Estimates, from a fitted model

Columns: ML-estimated enthalpy of formation [eV/atom]; ML-estimated polycrystalline bulk modulus [GPa]; ML-estimated total thermal conductivity [W m⁻¹ K⁻¹]
V$_3$Au$_2$ is -0.08 170 18.0
SrH6RuS6 is -0.58 25 1.12
Pr$_3$PO$_7$ is -3.54 130 1.65
Cs5B19O31 (space group C2/c) is -2.67 31 3.20
OGe is -1.41 40 6.4
K6Ba2Nb10O31 is -2.88 100 1.93
Ni$_3$Ru is 0.05 220 63
B$_4$Nb$_5$ is -0.74 260 72
Rb$_2$LiSmCl$_6$ is -2.44 22 0.71
P$_2$SeO$_2$ is -0.99 12 2.93
Nd$_9$Sb$_5$O$_5$ is -2.33 74 2.30
CaOs$_2$ is -0.03 190 14.4
Bi$_3$ReO$_8$ is -1.45 59 1.22
Ag$_2$RbEuBr$_6$ is -1.41 21 0.488
MgSb2 (space group Fd-3m) is -0.25 35 3.63
As$_{0.14}$P$_{0.86}$ (space group Cmce, no. 64) is -0.03 29 15.9
SrFeSiO$_4$F (space group C2/c, no. 15) is -2.94 110 3.70
Co2CsF12Ta is -2.75 16 1.19
VAuO4 is -1.41 41 5.3
KYb(WS$_4$)$_2$ is -1.02 30 1.56
MgTi$_4$ is 0.03 90 13.4
ScPb is -0.55 64 24.6
Ag$_6$Hg$_5$ is -0.05 70 53
K$_4$Y$_3$Ho$_3$F$_{22}$ is -4.11 66 2.27
DySn6Rh6 is -0.63 140 12.0
AlSe3 (space group Cmcm) is -0.67 18 1.73
Bi$_3$Mo$_2$W$_2$Cl$_3$O$_{11}$ is -1.70 56 1.56
ordered BaI$_{0.5}$Br$_{1.5}$ is -2.50 26 0.78
CoOF is -1.60 80 9.6
Ce$_{0.8}$Gd$_{0.2}$O$_{1.95}$ is -3.80 190 6.8
LaNi (space group Pnma, no. 62) is -0.28 52 15.7
Tl$_2$Sn$_2$O$_7$ (space group Fd$\bar{3}$m, no. 227) is -1.41 180 3.31